* C7H3CdNO4 (P21/c), neutral vacant O site, oxygen-rich environment: ML-r²SCAN formation energy E$_f$ 3.57 eV
* TiTe$_2$/monolayer GaTe contact: ML-r²SCAN+rVV10 unrelaxed W$_{sep}$ 0.24 J m⁻²